All results below come from a machine-learned surrogate that estimates what the named method would give; none is a calculation or measurement. Some random noise has been added.

With ML-r²SCAN+rVV10, the film-substrate work of separation (including relaxation, with the impurity remaining on the surface where it is more stable) for the interface between platinum(111) and silica(001) (α-cristobalite type) containing 7.0 atoms of O per square nanometre (remark: this method failed a lab check: a work of adhesion's change between two substrates) is 1.6 J/m².
Using ML-DFT-r2SCAN, we find that the work of separation for platinum(111) on zirconia(001) (baddeleyite type) with 2.8e14 atoms/cm² of F between them (remark: not checked against measurements) is 1.4 J/m².
Note on the Hf interstitial sitting between the a-HfO2 film and the germanium(100) surface (remark: an idealized interface; a learned potential made the glass): solute segregation energy (energy with the dopant at its preferred interface site less that with it in the semiconductor) with ML-DFT-r2SCAN is -7.0 eV.
The value we adopt for the ML-DFT-r2SCAN energy of segregation (dopant at the optimal interface site minus dopant in the semiconductor) of one Sb atom in place of a host Si atom sitting between the Er5Si3 film and the silicon(100) surface (remark: an idealized interface) is -1.0 eV.
Evaluating the relaxed separation work (lower of the values for leaving the impurity on the film or on the substrate) for the silver(111)/tugarinovite-type molybdenum dioxide (010) stack with S impurities at 1.4e15 cm⁻² between the layers (remark: this method has passed no lab check, and failed one on pairs that react) with ML-r²SCAN+rVV10 gives 0.46 J/m².
Applied to the antimony(0001)-on-titanium disilicide (111) (C54 type) interface carrying 8.0e14 atoms/cm² of F (remark: not checked against measurements), ML-DFT-r2SCAN gives the work of separation (relaxed separated slabs minus the joined interface, per unit area, with the impurity on its preferred side) as 0.18 J/m².
For an antimony–titanium defect pair (Sb_Si–Ti_i) in 4H-silicon carbide (P63mc), the ML-DFT-HSE06 E_b for neutral defects (energy cost of separating the pair) is 0.8 eV.
